Au2AgZn in Fm-3m, cubic
functional: ML-r2SCAN
intraband plasma frequency: 9.08 eV

ZnPtMg2Sr in I4mm, tetragonal
functional: ML-r2SCAN
intraband plasma frequency: 5.37 eV